# Learned estimates of DFT results for materials that may not exist (not simulated directly)

[ML-r²SCAN] hexagonal C2Nb4SSi (space group No. 187): plasma energy ħω_p = 4.80 eV
[ML-r²SCAN] tetragonal C3Ge4Mg10 (space group No. 139), (001) surface plane: WF = 3.96 eV
[an ML model of the study of a defect (r2SCAN, against HSE06's band edges)] rhombohedral ordered In1.5Al0.5O3 (space group No. 148), Sc_i center (remark: further charges may be stable): defect formation energy at mid-gap under the most favorable growth conditions = 0.76 eV
[ML-r2SCAN+rVV10] orthorhombic BaN4Ti2Zn (space group No. 40): CBM effective mass = 1.18 m0
[ML-r²SCAN] trigonal Li3NbO3 (space group No. 143) (remark: without LO-TO splitting): highest-frequency Γ mode without LO–TO splitting = 706 cm-1
[ML-r2SCAN+rVV10] RhTe2/1L HfS2 contact: work of adhesion W_adh for rigid separation = 0.26 J/m2
[ML-r²SCAN] hexagonal CInNb2 (space group No. 194): plasma energy ħω_p = 4.28 eV
[an ML model of an optimally tuned hybrid with spin-orbit coupling] monoclinic N4TaTbTi (space group No. 14) (remark: 4f levels left out): estimated bandgap = 0.91 eV
[ML-r2SCAN+rVV10 with HSE06 band edges] LaInO3(100) (orthorhombic perovskite structure)/Al(111) interface: n-type barrier height = 0.87 eV
[ML-r²SCAN] tetragonal OSc2SiSnY2 (space group No. 129): ΔEf = -1.58 eV atom⁻¹
[ML-HSE06] triclinic B2FeO6Os (space group No. 2), (102) surface plane, from the bulk band edges: E_vac − E_VBM = 6.15 eV
[ML-r²SCAN] VIr/InGaP2(110) Schottky contact: interfacial energy σ = 0.85 J/m2
[ML-r²SCAN] cubic Fe3O6Sc (space group No. 206), (111) surface plane: γ_surf = 1.07 J/m2
[ML-HSE06] orthorhombic NaNp2S4Sc (space group No. 63): estimated bandgap = 0.00 eV
[ML-r2SCAN+rVV10 with HSE06 band edges] BaF2(111) (fluorite structure)/TiN(001) interface: n-type barrier height = 1.71 eV
[ML-r²SCAN] amorphous Mo25B63W12 (remark: a learned potential made the glass): volumetric mass density = 9.02 g/cm^3